Rough figures, taken from calculations and perturbed at random.

The table lists the approximate r²SCAN+rVV10 with HSE06 band edges conduction offset (film less substrate) for I4/mmm La2O2Te(101) on Pa-3 MgTe2(110) as 1.07 eV.
For a bilayer with BiClTe on top of GeBi2Te4, the electron barrier from the lower sheet into the upper expected from approximate r²SCAN+rVV10 with HSE06 band edges is about 0.63 eV.
Density functional theory with approximate r²SCAN puts the segregation energy per defect for a Σ3(112) iridium grain boundary modeled in a 2-fold supercell with an interstitial boron impurity at site 1 at about -2.00 eV.
The table lists the approximate r²SCAN (VASP, relaxed) shift of the electron barrier for substitutional In on Si site 3 of plane 2, with 4 Si nearest neighbors, in sample 4 of an amorphous Ti0.33Si0.67 contact to Si as about 0.29 eV.
The approximate r²SCAN+rVV10 work of separation for a film of orthorhombic MoP2 (010) on orthorhombic Cr3C (001) is 4.9 J/m².
System: the Mn_Ga–Sc_Ga pair in alpha-gallium nitride; functional: approximate r²SCAN; transition level above valence band (0/-1): about 1.7 eV.
Approximate HSE06 | the F_O–Mg_Ti pair in anatase (titanium dioxide) (remark: the host may rearrange around F_O–Mg_Ti(+1)) | transition level above valence band (+1/-1) | about 1.5 eV
In approximate HSE06, the transition level above valence band (0/-2) associated with the B_Si–P_Si pair in α-quartz silica (P3221, trigonal) (remark: the host may rearrange around B_Si–P_Si(-2)) is about 7.0 eV.
In this work, the transition level below conduction band (-1/-2) for the Sn_Ge–V_Si pair in zinc-blende Si0.5Ge0.5 (F-43m, cubic, ordered alloy structure) at the approximate HSE06 level is about 0.33 eV.
What does approximate r²SCAN+rVV10 with HSE06 band edges give for the hole barrier of monoclinic Nb2Se3 (10-1) deposited on tetragonal BaTiO3 (110) (remark: this method failed a lab check: a barrier's change between two metals on one substrate)? 2.34 eV.
Checked the approximate r²SCAN lowest energy found relative to the nearest pair (charge +3, 4.52 Å apart) for the Nb_Ti–V_O pair in rutile titanium dioxide (P42/mnm, tetragonal) (remark: sensitive to the host's soft mode; Nb_Ti–v_O(+3) may not be converged) and got about -0.19 eV.
